Learned estimates of DFT results for known or invented materials:

ML-PBE0 predicts that CoLa$_{2}$O$_{4}$ (Fd$\bar{3}$m) has a density of 6.0 g/cm³.

ML-r²SCAN predicts that Zn$_{8}$Cu$_{4}$Ni$_{3}$Ir$_{9}$ (P$\bar{3}$m1) has a Debye temperature of 332 K.